ML estimates.

With ML-r2SCAN+rVV10, we obtain for a rhombohedral LaCuO2 (01-12)/cubic Ca3BiN (110) junction a d_min (film–substrate) of 2.28 Å.
With ML-r²SCAN, we obtain for Ba6Be2Si3Ni21Ge (Pnma, no. 62) a universal anisotropy of 0.62.
With ML-r2SCAN+U, we obtain for MgCd2O4 (P1, no. 1) an elastic stiffness C13 of 92 GPa.
Calculations on AgIn3P2S2 (P-4m2, no. 115) with ML-r2SCAN and r2SCAN+rVV10 yield an electronic polarizability of 33.8 Å³ per formula unit.
With ML-r²SCAN, we obtain for BaRhSi (I4/mmm) a min. plasma freq. of 2.07 eV.
With ML-r²SCAN, we obtain for Pd35IrTe24 (Pm) a μ_0M_s of 0.015 T.
Calculations on Sc3IrMg3Ge2 (Cmm2, no. 35) with ML-r²SCAN yield a reflectance at 633 nm of 48.9 %.
With ML-r2SCAN + spin-orbit coupling, we obtain for SrMg2PbSe4 (C2, no. 5) a bandgap (r2SCAN, SOC included) of 1.75 eV.